Surrogate-model predictions

Q: What does ML-predicted HSE06 give for the I_As–Te_As center in zinc-blende aluminium arsenide?
A: The pair binding energy (positive means attraction) for I_As⁰ + Te_As⁺ → (I_As-Te_As)⁺ is 0.06 eV.

Q: What does ML-HSE06 give for the Se_O–N_i center in hexagonal germanium oxide?
A: The pair binding energy (positive means attraction) for neutral defects is 0.56 eV.

Q: What does ML-HSE06 give for a magnesium-for-tin substitution complexed with a rhenium-for-tin substitution in rutile SnO2?
A: The pair binding energy (positive means attraction) for E_F at midgap is 2.87 eV.

Q: What does ML-predicted HSE06 give for an aluminum substitutional on gallium adjacent to a boron substitutional on zinc in indium gallium zinc oxide (InGaZnO4) in P2/m (an ordered alloy)?
A: The pair binding energy (positive means attraction) for Al_Ga⁰ + B_Zn⁺ → (Al_Ga-B_Zn)⁺ is 0.03 eV.

Task: estimate the surrogate HSE06 result for the Mg_Al–Mg_Al center in sapphire (aluminium oxide).
Answer: pair binding energy (positive means attraction) for Mg_Al⁻ + Mg_Al⁻ → (Mg_Al-Mg_Al)²⁻ -0.51 eV

Q: What does ML-estimated HSE06 give for the Li_Al–Mn_Al center in wurtzite aluminium nitride in P6_3mc?
A: The pair binding energy (positive means attraction) for E_F at midgap is -0.16 eV.

Q: What does surrogate HSE06 give for the S_Si–Be_i center in zinc-blende SiGe (ordered alloy phase)?
A: The pair binding energy (positive means attraction) for E_F at the VBM is -0.26 eV.

Q: What does ML-estimated HSE06 give for the Si_O–W_Zr center in monoclinic zirconium oxide in P2_1/c?
A: The pair binding energy (positive means attraction) for Si_O⁴⁺ + W_Zr²⁺ → (Si_O-W_Zr)⁶⁺ is -0.58 eV.

Q: What does surrogate HSE06 give for the Cd_Zr–Mn_Zr center in HfZrO4 (hafnium zirconate) in Pc (ordered alloy phase)?
A: The pair binding energy (positive means attraction) for Cd_Zr²⁻ + Mn_Zr³⁻ → (Cd_Zr-Mn_Zr)⁵⁻ is -0.68 eV.

Task: estimate the ML-estimated HSE06 result for the Cl_S–Fe_Mo center in molybdenite (molybdenum(IV) sulfide) in P6_3/mmc.
Answer: pair binding energy (positive means attraction) for neutral defects 0.14 eV

Task: estimate the ML-estimated HSE06 result for the Cl_O–Mo_Ga center in beta-gallia.
Answer: pair binding energy (positive means attraction) for Cl_O⁺ + Mo_Ga²⁺ → (Cl_O-Mo_Ga)³⁺ -1.03 eV

Task: estimate the surrogate HSE06 result for the Lu_Hf–P_O center in monoclinic hafnium dioxide in P2_1/c.
Answer: pair binding energy (positive means attraction) for neutral defects 2.57 eV

Q: What does ML-estimated HSE06 give for the Ge_B–Fe_i center in h-boron nitride in P6_3/mmc?
A: The pair binding energy (positive means attraction) for E_F at midgap is 0.86 eV.

Task: estimate the surrogate HSE06 result for S on O's site next to Y on Si's site in HfSiO4 in I41/amd.
Answer: pair binding energy (positive means attraction) for S_O⁰ + Y_Si⁻ → (S_O-Y_Si)⁻ 0.36 eV

Q: What does ML-predicted HSE06 give for the Ge_Zr–Cr_i center in zircon (ZrSiO4)?
A: The pair binding energy (positive means attraction) for Ge_Zr⁰ + Cr_i⁰ → (Ge_Zr-Cr_i)⁰ is 1.9 eV.

Task: estimate the ML-predicted HSE06 result for the Cl_C–S_C center in cubic diamond (carbon).
Answer: pair binding energy (positive means attraction) for Cl_C⁺ + S_C⁺ → (Cl_C-S_C)²⁺ 0.78 eV

Task: estimate the estimated HSE06 result for the Ga_i–H_i center in wurtzite gallium(III) nitride in P6_3mc.
Answer: pair binding energy (positive means attraction) for neutral defects 2.5 eV

Task: estimate the ML-estimated HSE06 result for the As_Ge–Ti_Ge center in germanium-I.
Answer: pair binding energy (positive means attraction) for As_Ge⁺ + Ti_Ge⁰ → (As_Ge-Ti_Ge)⁺ 0.22 eV

Q: What does ML-HSE06 give for the Mn_i–Mn_i center in elemental silicon-I?
A: The pair binding energy (positive means attraction) for E_F at the CBM is 1.13 eV.

Task: estimate the estimated HSE06 result for the As_Ga–Li_Ga center in zinc-blende gallium(III) phosphide in F-43m.
Answer: pair binding energy (positive means attraction) for As_Ga²⁺ + Li_Ga⁻ → (As_Ga-Li_Ga)⁺ 0.97 eV

Q: What does surrogate HSE06 give for O on C's site next to interstitial Na in 4H-SiC in P63mc?
A: The pair binding energy (positive means attraction) for neutral defects is 1.01 eV.

Task: estimate the ML-predicted HSE06 result for the F_i–O_i center in low quartz (silicon dioxide).
Answer: pair binding energy (positive means attraction) for neutral defects 1.91 eV

Task: estimate the ML-estimated HSE06 result for the Mg_Al–Ta_Al center in rhombohedral perovskite lanthanum aluminum oxide.
Answer: pair binding energy (positive means attraction) for neutral defects 4.89 eV

Q: What does ML-predicted HSE06 give for the C_La–Re_La center in hexagonal lanthanum(III) oxide?
A: The pair binding energy (positive means attraction) for C_La⁵⁻ + Re_La²⁻ → (C_La-Re_La)⁷⁻ is 0.26 eV.

Q: What does surrogate HSE06 give for the Sn_Zn–Li_i center in sphalerite zinc telluride?
A: The pair binding energy (positive means attraction) for E_F at the VBM is -0.66 eV.

Q: What does estimated HSE06 give for the Ga_As–P_As center in CuAu-I ordered InGaAs2 (ordered alloy phase)?
A: The pair binding energy (positive means attraction) for Ga_As⁺ + P_As⁰ → (Ga_As-P_As)⁺ is 0.19 eV.

Q: What does ML-predicted HSE06 give for As on In's site next to interstitial Be in bixbyite In2O3 in Ia-3?
A: The pair binding energy (positive means attraction) for As_In⁰ + Be_i²⁺ → (As_In-Be_i)²⁺ is 0.86 eV.

Task: estimate the ML-HSE06 result for the Hf_W–S_Se center in 2H-tungsten(IV) selenide in P6_3/mmc.
Answer: pair binding energy (positive means attraction) for E_F at the VBM 0.19 eV

Task: estimate the estimated HSE06 result for Te on As's site next to Ti on Ga's site in zinc-blende GaAs in F-43m.
Answer: pair binding energy (positive means attraction) for E_F at the CBM 0.15 eV

Task: estimate the ML-HSE06 result for P on Si's site next to Zn on Si's site in beta-Si3N4 in P63/m.
Answer: pair binding energy (positive means attraction) for E_F at the VBM 0.44 eV

Task: estimate the ML-HSE06 result for C on O's site next to a vacancy of Zn in wurtzite ZnO in P63mc.
Answer: pair binding energy (positive means attraction) for neutral defects 3.59 eV

Q: What does estimated HSE06 give for the Cl_O–Si_Cu center in cuprite (dicopper oxide)?
A: The pair binding energy (positive means attraction) for Cl_O⁻ + Si_Cu⁺ → (Cl_O-Si_Cu)⁰ is 0.8 eV.